formula  symmetry  theory  remark  result
amorphous Si81Al12Sc7 oxynitride with 34% N  -  ML-r2SCAN meta-GGA  a learned potential made the glass  per-atom formation energy -2.26 eV/atom
amorphous Hf0.35Al0.31Ta0.22Zn0.12O1.835  -  ML-r2SCAN+rVV10  a learned potential made the glass  elastic modulus 131 GPa
NaTeO2Cl  C2/m  ML-r2SCAN meta-GGA  -  r2SCAN-BTE orientationally averaged lattice thermal conductivity at 300 K in the isotopically pure limit 1.66 W m-1 K-1
MgNbO3(111) slab  P4bm  ML-DFT (PBEsol)  -  surface energy σ 1.12 J/m^2